Within ML-DFT (r2SCAN), AgGaSnO₄ (I-4, No. 82) (remark: without LO-TO splitting) is found to have a highest zone-center phonon of 755 cm-1. Sr₂Cr₂OSe₂F₂ (I4/mmm, No. 139) was studied in ML-r²SCAN+U (remark: without LO-TO splitting), where its highest zone-center phonon equals 460 cm-1. Gd₇LuSn₁₆ (Cmmm, No. 65) was studied in ML-DFT (r2SCAN) (remark: without LO-TO splitting), where its highest zone-center phonon equals 167 cm-1. Within ML-r²SCAN+rVV10, WO(P₂O₇) (C2/m, No. 12) (remark: without LO-TO splitting) is found to have a highest zone-center phonon of 1326 cm-1. Within ML-DFT (r2SCAN), CaCu₂SiS₄ (I222, No. 23) (remark: without LO-TO splitting) is found to have a highest zone-center phonon of 516 cm-1. Within ML-DFT (r2SCAN), NdY₃Te₆ (P2₁/m, No. 11) (remark: without LO-TO splitting) is found to have a highest zone-center phonon of 191 cm-1. Rb₂NaBP₂ (C2/m, No. 12) was studied in ML-r²SCAN+rVV10 (remark: without LO-TO splitting), where its highest zone-center phonon equals 1122 cm-1. Within ML-r²SCAN+U, K₈LuCu₃O₇ (C2/m, No. 12) (remark: without LO-TO splitting) is found to have a highest zone-center phonon of 673 cm-1. Within ML-DFT (r2SCAN), Sc₂Al₄Zn₄P₄O₂₃ (P-6, No. 174) (remark: without LO-TO splitting) is found to have a highest zone-center phonon of 1157 cm-1. Within ML-r²SCAN+rVV10, Zr(NH₃)F₄ (P-1, No. 2) (remark: without LO-TO splitting) is found to have a highest zone-center phonon of 3703 cm-1. Lu₃Y₅S₁₂ (Ia-3d, No. 230) was studied in ML-PBE0 (remark: without LO-TO splitting), where its highest zone-center phonon equals 362 cm-1. Within ML-r²SCANh, La2Ir2PtO7 (P1) (remark: without LO-TO splitting) is found to have a highest zone-center phonon of 679 cm-1. FeAs₂O₆ (P-1, No. 2) was studied in ML-r²SCAN+U (remark: without LO-TO splitting), where its highest zone-center phonon equals 850 cm-1. Within ML-DFT (r2SCAN), SrCa3Ge2 (Pmc21) (remark: without LO-TO splitting) is found to have a highest zone-center phonon of 215 cm-1. Within ML-r²SCAN+U+rVV10, Mg(CO₃)(O₂) (P1, No. 1) (remark: without LO-TO splitting) is found to have a highest zone-center phonon of 1591 cm-1. Sr₅Ni₂N₂O₄ (P2₁2₁2₁, No. 19) was studied in ML-hybrid DFT (HSE06) (remark: without LO-TO splitting), where its highest zone-center phonon equals 752 cm-1. K₄LiNb₅O₁₅ (Pm, No. 6) was studied in ML-r²SCANh (remark: without LO-TO splitting), where its highest zone-center phonon equals 920 cm-1. Within ML-r²SCAN+rVV10, Cs₉Sr₂Fe₃SeS₁₀ (Fdd2, No. 43) (remark: without LO-TO splitting) is found to have a highest zone-center phonon of 360 cm-1. Within ML-DFT (r2SCAN), Sr₃GdRhO₆ (R-3c, No. 167) (remark: without LO-TO splitting) is found to have a highest zone-center phonon of 574 cm-1. Hg₂SiO₄ (Pnma, No. 62) was studied in ML-DFT (r2SCAN) (remark: without LO-TO splitting), where its highest zone-center phonon equals 971 cm-1. praseodymium orthotantalate (PrTaO₄) (P2/c, No. 13) was studied in ML-DFT (r2SCAN) (remark: without LO-TO splitting), where its highest zone-center phonon equals 807 cm-1. Within ML-r²SCANh, beta-Ag₈SnSe₆ (remark: without LO-TO splitting) is found to have a highest zone-center phonon of 237 cm-1. Within ML-DFT (r2SCAN), PAsSe (Pca2₁, No. 29) (remark: without LO-TO splitting) is found to have a highest zone-center phonon of 443 cm-1. Within ML-DFT (r2SCAN), Sr2Mg2Ge2Au3F3 (Ima2) (remark: without LO-TO splitting) is found to have a highest zone-center phonon of 352 cm-1. MgRuO4 (C2/c) was studied in ML-DFT (r2SCAN) (remark: without LO-TO splitting), where its highest zone-center phonon equals 813 cm-1. K₃TaO₃S (P2₁/m, No. 11) was studied in ML-DFT (r2SCAN) (remark: without LO-TO splitting), where its highest zone-center phonon equals 869 cm-1. Within ML-r²SCAN+rVV10, H₂₀C₂₄SN₁₀O₁₉ (P2₁, No. 4) (remark: without LO-TO splitting) is found to have a highest zone-center phonon of 3464 cm-1. Within ML-DFT (r2SCAN), SrZn3In (I4mm) (remark: without LO-TO splitting) is found to have a highest zone-center phonon of 179 cm-1. Within ML-DFT (r2SCAN), iron orthotantalate (FeTaO₄) (Pnc2, No. 30) (remark: without LO-TO splitting) is found to have a highest zone-center phonon of 836 cm-1. yttrium orthotantalate (YTaO₄) (P2/c, No. 13) was studied in ML-DFT (r2SCAN) (remark: without LO-TO splitting), where its highest zone-center phonon equals 819 cm-1. Within ML-DFT (r2SCAN), Zn(OH)₂·H₂O (P1, No. 1) (remark: without LO-TO splitting) is found to have a highest zone-center phonon of 3748 cm-1. RbTiBr3 (P41212) was studied in ML-r²SCAN+U+rVV10 (remark: without LO-TO splitting), where its highest zone-center phonon equals 252 cm-1.